These calculated values have been blurred a little, so none is exact

Q: What does approximate HSE06 hybrid DFT give for the (F_O–F_O) defect complex in bromellite (beryllium monoxide)?
A: The ε(0/−2) − E_v is 7.98 eV.

Task: estimate the approximate HSE06 hybrid DFT result for La on Hf's site next to N on O's site in HfZrO4 (space group Pc) (an ordered alloy) (remark: La_Hf–N_O(+4) has rearranged away from the named sites; La_Hf–N_O(+4) may not be converged).
Answer: ε(+4/+2) − E_v 1.38 eV

Task: estimate the approximate HSE06 hybrid DFT result for Ga on Zr's site next to Si on Zr's site in monoclinic ZrO2 (space group P21/c) (remark: some electrons of Ga_Zr–Si_Zr(-3) may be the host's own; the host may rearrange around Ga_Zr–Si_Zr(-3)).
Answer: ε(−1/−3) − E_v 4.65 eV

Task: estimate the approximate HSE06 hybrid DFT result for the (V_In–Ga_In) defect complex in bixbyite diindium trioxide.
Answer: ε(−1/−3) − E_v 2.42 eV

Q: What does approximate HSE06 hybrid DFT give for the (V_O–La_Al) defect complex in alpha-aluminum(III) oxide?
A: The ε(+1/0) − E_v is 4.59 eV.

Q: What does approximate HSE06 hybrid DFT give for the (H_i–S_O) defect complex in α-quartz silicon(IV) oxide (remark: the host may rearrange around S_O–H_i(+2))?
A: The ε(+2/+1) − E_v is 0.47 eV.

Q: What does approximate HSE06 hybrid DFT give for the (V_Ga–C_N) defect complex in wurtzite gallium mononitride (remark: C_N–v_Ga(+2) can rearrange into a lower defect; C_N–v_Ga(0) can rearrange into a lower defect; C_N–v_Ga can rearrange into a lower defect)?
A: The ε(+2/0) − E_v is 2 eV.